Surrogate-model predictions for known or invented materials (not calculations)

When AgZn4Sc4 [Pnnm] is calculated with ML-DFT-r2SCAN, the free-carrier plasma frequency is 2.87 eV.

When Pd (111)/CaSiO₃ (001) [P2₁2₁2₁] is calculated with ML-r2SCAN+rVV10 with HSE06 band edges (remark: this method failed a lab check), the Schottky barrier to the conduction band is 3.35 eV.

We ran ML-r2SCAN+rVV10 on Si-La-O-N glass (cation ratio Si:La = 74:26, N/(N+O) = 0.13) (remark: a learned potential made the glass) and found that its formation energy is -2.92 eV/atom.

When a neutral N vacancy in LaAlN2 [I-42d] (N-rich) is calculated with ML-DFT-r2SCAN, the defect formation enthalpy ΔHf is 4.21 eV.

We ran ML-DFT-r2SCAN on the (111) surface of PaMn2 [Fd-3m] and found that its surface energy γ is 1.76 J/m².

When Co₂Zr₂TiC₃N₂ [P-6m2, #187] is calculated with ML-DFT-r2SCAN, the formation enthalpy is -0.71 eV/atom.

We ran ML-r2SCAN+rVV10 with HSE06 band edges on LaPd₃ (111)/Si₂N₂O (100) (remark: this method failed a lab check) and found that its Schottky barrier to the conduction band is 3.96 eV.

We ran ML-DFT-r2SCAN on Ba₃Sc₃Ga₂Cu₂Si₂ [P-3m1, #164] and found that its estimated VBM–CBM gap is 0.00 eV.